Compound; Method; Remark; Result
interface of LaScO3 with SrHfO3 on SrTiO3(001); an ML model of a dielectric-dependent hybrid + spin-orbit coupling; this method failed a lab check; Ec(SrHfO3) - Ec(LaScO3) -0.43 eV
interface of BiScO3 with PbZr0.5Ti0.5O3 on BiScO3(001); an ML model of a dielectric-dependent hybrid + spin-orbit coupling; this method failed a lab check; Ec(PbZr0.5Ti0.5O3) - Ec(BiScO3) -0.17 eV
interface of Ba0.5Pb0.5TiO3 with K0.5Ag0.5TaO3 on SrTiO3(001); an ML model of a dielectric-dependent hybrid + spin-orbit coupling; this method failed a lab check; Ec(K0.5Ag0.5TaO3) - Ec(Ba0.5Pb0.5TiO3) 0.24 eV
interface of K0.5Ag0.5Nb0.75Sb0.25O3 with KNbO3 on K0.5Ag0.5Nb0.75Sb0.25O3(001); an ML model of a dielectric-dependent hybrid + spin-orbit coupling; this method failed a lab check; Ec(KNbO3) - Ec(K0.5Ag0.5Nb0.75Sb0.25O3) -0.10 eV